Learned estimates of DFT results for materials that may not exist:

ML-r²SCAN with HSE06's shift run on P64Te36 glass (remark: a learned potential made the glass; this method failed a lab check) finished: predicted Tauc gap = 0.61 eV
ML-r²SCAN with HSE06's shift run on In58Te19Se23 glass (remark: a learned potential made the glass; this method failed a lab check) finished: predicted Tauc gap = 0.41 eV
ML-r²SCAN with HSE06's shift run on 42.5Al2O3·46.3MgO·6.7Na2O·4.5GeO2 glass (remark: a learned potential made the glass; this method failed a lab check) finished: predicted Tauc gap = 4.83 eV
ML-r²SCAN with HSE06's shift run on amorphous La49Si46B5 oxide (remark: a learned potential made the glass; this method failed a lab check) finished: predicted Tauc gap = 6.23 eV